Machine-learning estimates, not calculations

[ML-r²SCAN+rVV10] Cu(100) [Fm-3m]/Ge(110) [Fd-3m] (remark: this method failed a lab check: work of separation): work of separation = 2.35 J/m²
[ML-r²SCAN+rVV10] P-3m1 Tm2O2S(0001) on P63/mmc WSe2(0001): work of separation = 0.37 J/m²
[ML-r²SCAN+rVV10] Pm-3m TiRu(100) on P42/mnm TiO2(100) (remark: this method failed a lab check: work of separation): work of separation = 2.94 J/m²
[ML-r²SCAN+rVV10] TmMg(100) [Pm-3m]/La2TiO5(001) [Pnma] (remark: this method failed a lab check: work of separation): work of separation = 2.45 J/m²
[ML-r²SCAN+rVV10] YPt3(100) [Pm-3m]/Ta2B(211) [I4/mcm]: work of separation = 5.14 J/m²
[ML-r²SCAN+rVV10] Ti2N(210) [P42/mnm]/Ta2N(0001) [P-31m]: work of separation = 5.14 J/m²
[ML-r²SCAN+rVV10] TaMoN(001) [P4/nmm]/V2AlC(10-10) [P63/mmc]: work of separation = 1.37 J/m²
[ML-r²SCAN+rVV10] CdCN2(11-20) [R-3m]/TiO2(110) [P42/mnm]: work of separation = 0.55 J/m²
[ML-r²SCAN+rVV10] V8N(100) [P42/mnm]/GaAs(100) [F-43m] (remark: this method failed a lab check: work of separation): work of separation = 3.27 J/m²
[ML-r²SCAN+rVV10] P63mc CdSe(0001)A on F-43m GaSb(111)B: work of separation = 1.41 J/m²
[ML-r²SCAN+rVV10] Ta4N5(001) [I4/m]/NiMnSb(100) [F-43m]: work of separation = 2.51 J/m²
[ML-r²SCAN+rVV10] Nb(110) on top of Ti-terminated CaTiO3(010) (orthorhombic perovskite structure) (remark: this method failed a lab check: a work of adhesion's change between two substrates): work of separation = 2.52 J/m²
[ML-r²SCAN+rVV10] Co(110) [Fm-3m]/W(100) [Im-3m]: work of separation = 4.62 J/m²
[ML-r²SCAN+rVV10] Ti3AlN(110) [Pm-3m]/Li3NbO4(110) [I-43m] (remark: this method failed a lab check: work of separation): work of separation = 2.1 J/m²
[ML-r²SCAN+rVV10] Ta2B(101) [I4/mcm]/FeSe2(010) [Pnnm] (remark: this method failed a lab check: work of separation): work of separation = 3 J/m²
[ML-r²SCAN+rVV10] ErMg(110) [Pm-3m]/BaSnO3(100) [Pm-3m] (remark: this method failed a lab check: work of separation): work of separation = 3.41 J/m²